crystal, symmetry, case, functional, remark, result
Ag(111) grown on BaAu2P4(001), -, -, ML-r2SCAN+rVV10, this method failed a lab check, work of separation 1.51 J m-2
Hg4Cd3Se2S5(112) surface, No. 119, -, ML-DFT-r2SCAN, -, ionization potential (IP) 5.80 eV
a-Ta0.8Zr0.2O2.4–InAs interface, -, -, ML-r2SCAN with hybrid band edges, a learned potential made the glass; this method failed a lab check, CBO (Ta0.8Zr0.2O2.4 relative to InAs) 2.65 eV
amorphous Ge37Ga24Se39, -, -, ML-r2SCAN+D3, a learned potential made the glass, estimated energy gap excluding band tails 1.53 eV
amorphous Zn71Mg16Ga13 oxide, -, -, ML-r2SCAN+rVV10, a learned potential made the glass, E-modulus 94 GPa
Cs3MgTaAs4P8, No. 160, at T = 300 K, ML-DFT-r2SCAN, -, isotopically pure lattice thermal conductivity 1.04 W/m-K
RbBeScTe3, No. 63, Te_i defect, ML-DFT-HSE06, further charges may be stable, (0/-) level relative to the valence band maximum 1.28 eV
ordered RbYTe0.5S1.5, No. 156, "interstitial Y (Y_i) diffusion, ion charge: 2, path: the easiest", ML-HSE06 on a learned potential's paths, -, Em 1.34 eV
Dy2CuIn8O16, No. 6, at T = 300 K, ML-DFT-r2SCAN, -, isotopically pure lattice thermal conductivity 4.0 W/m-K
film of largely disordered Hf3Au on a-HfO2, -, -, ML-DFT-r2SCAN, a learned potential made the glass; this method failed a lab check, eWF 3.54 eV
Hg2SnS4, C2, at 300 K, ML-DFT-r2SCAN, -, isotopically pure lattice thermal conductivity 0.87 W/m-K
BL Sr2N, -, -, ML-r2SCAN+rVV10, this method failed a lab check, work of separation 0.469 J m-2
Ti5Nb2Rh(110) surface, No. 42, -, ML-DFT-r2SCAN, -, work function Φ 3.74 eV
RbGeSiP3, No. 8, "V_Rb^0 defect, at the Rb-rich extreme", ML-DFT-r2SCAN, -, defect formation enthalpy ΔHf 2.28 eV
ScIn2Pt(111) surface, No. 123, -, ML-DFT-r2SCAN, -, work function Φ 4.16 eV
CuAu3Te4(20-1) surface, No. 12, -, ML-DFT-r2SCAN, -, γ_surf 0.18 J m-2